Surrogate-model predictions

Formula; System; Functional; Binding energy, neutral complex from neutral partners [eV]
m-HfO2; Y_Hf-Li_i pair; surrogate HSE06; 5.28